Learned estimates of DFT results for possibly hypothetical materials (not calculations)

Compound, Space group, Case, Theory, Result
Ca₂Pd₁₇, No. 166, (101̄1) face, ML-r²SCAN, oxygen adsorption energy calculated with the r²SCAN functional 0.37 eV
Ba₂GeSi, No. 11, (112̄) face, an ML model of the study of adsorption in HSE06+D4 (starting from r²SCAN's structures), ΔE_ads(CO) at the HSE06-D4 level -1.15 eV
InAlO3, R-3, (10-11) surface, an ML model of the study of adsorption in HSE06+D4 (starting from r²SCAN's structures), adsorption energy ΔE_H calculated with HSE06+D4 -0.46 eV
Cu₃₅P₇Te₁₂, No. 65, (130) face, ML-r²SCAN, CO adsorption energy (r2SCAN) -0.95 eV
Ga₂La₄Pd₂RuV₇, No. 38, (011) face, ML-RPBE, RPBE adsorption energy of O -2.70 eV
CuPdW, No. 166, (011̄2) face, ML-RPBE, RPBE-calculated adsorption energy E_ads for CO -1.52 eV
Al₄CoFe₃, No. 65, (010) face, ML-RPBE, RPBE-calculated adsorption energy E_ads for OH -0.56 eV
Al₃Au₂Zn, No. 191, (0001) face, ML-r²SCAN, HCOO adsorption energy (r2SCAN) -2.54 eV
S₁₉Sc₁₀, No. 86, (111) face, ML-RPBE, RPBE-calculated adsorption energy E_ads for CO -0.46 eV
IrSc₂Tc₃, No. 194, (0001) face, "ML-BEEF-vdW, on RPBE's structures", E_ads(H) from BEEF-vdW -0.60 eV
CaRh2Zn4, Cm, (100) surface, ML-RPBE, RPBE adsorption energy of C 3.05 eV
Mo₃₅N₁₉Ta, No. 8, (001) face, ML-RPBE, RPBE adsorption energy of O -0.62 eV
MnNi2InC, P-3m1, (10-11) surface, ML-RPBE, RPBE-calculated adsorption energy E_ads for CO -1.44 eV
C₇Si₂Zr₈, No. 166, (011̄8) face, ML-r²SCAN, oxygen adsorption energy calculated with the r²SCAN functional -2.16 eV
Ag4TeS4, I4/m, (110) surface, ML-RPBE, RPBE adsorption energy of H -0.05 eV
GaGe₃K₂Pt₂Zr₂, No. 5, (010) face, an ML model of the study of adsorption in HSE06 (starting from r²SCAN's structures), energy of carbon adsorption with the Heyd–Scuseria–Ernzerhof (HSE06) functional 3.80 eV
CrNb₃Rh₆, No. 182, (101̄2) face, an ML model of the study of adsorption in HSE06+D4 (starting from r²SCAN's structures), ΔE_ads(NH₃) at the HSE06-D4 level -1.38 eV
BiMnTe, No. 198, (100) face, ML-RPBE, RPBE adsorption energy of H 0.46 eV
AlInPd, No. 189, (101̄1) face, an ML model of the study of adsorption in HSE06+D4 (starting from r²SCAN+rVV10's structures), adsorption energy ΔE_H calculated with HSE06+D4 -0.25 eV
Co₂O₈Ti₃, No. 166, (0001) face, an ML model of the study of adsorption in HSE06+D4 (starting from r²SCAN's structures), adsorption energy ΔE_F calculated with HSE06+D4 0.86 eV
EuH₂NO₅, No. 4, (103̄) face, ML-r²SCAN, CO adsorption energy (r2SCAN) -0.58 eV
Ti5Co4In, P4/mmm, (001) surface, ML-RPBE, RPBE adsorption energy of N -2.76 eV
ScNb2Se, P4/nmm, (101) surface, an ML model of the study of adsorption in HSE06 (starting from r²SCAN's structures), energy of hydrogen adsorption with the Heyd–Scuseria–Ernzerhof (HSE06) functional -1.05 eV
Al₂₄AuBGe₇Ni₁₆Pt₁₅, No. 1, (012̄) face, ML-r²SCAN, NH₃ adsorption energy (r2SCAN) -1.23 eV
BeLa₂O₅Ra, No. 140, (001) face, an ML model of the study of adsorption in HSE06+D4 (starting from r²SCAN's structures), adsorption energy ΔE_F calculated with HSE06+D4 -0.29 eV
BrCl₆Rb, No. 12, (101) face, an ML model of the study of adsorption in HSE06+D4 (starting from r²SCAN+rVV10's structures), ΔE_ads(CO) at the HSE06-D4 level -0.21 eV
CoIr₂Ru₃Si₄, No. 115, (001) face, ML-RPBE, RPBE adsorption energy of N 0.10 eV
BaS₃Sb₆Sc₆Sr₂Zr₆, No. 71, (110) face, ML-RPBE, RPBE adsorption energy of H -0.93 eV
C₁₃H₁₇FO₃S, No. 4, (101̄) face, ML-RPBE, RPBE adsorption energy of H 0.84 eV
CaCo₂Ge₂, No. 139, (001) face, ML-RPBE, RPBE-calculated adsorption energy E_ads for CO -0.78 eV
Na2Li3Np3WO13, I222, (001) surface, ML-RPBE, RPBE adsorption energy of C 4.47 eV
C₂GaV₃, No. 194, (101̄2) face, ML-RPBE, RPBE adsorption energy of H -0.63 eV